A fitted model's guesses for possibly hypothetical materials (not calculations).

With ML-r²SCAN shifted to the HSE06 gap with spin–orbit coupling, we obtain for Bi1 Se4 V1 (space group Cmcm, no. 63) an E$_{onset}$ (direct absorption, α = 10/μm) of 1.27 eV.

Calculations on ordered La$_3$Al$_{3.5}$In$_{3.5}$Ge$_2$Rh$_2$ (space group P3, no. 143) with ML-DFT-r2SCAN yield a ρλ along the worst axis of 60 ×10⁻¹⁶ Ω m².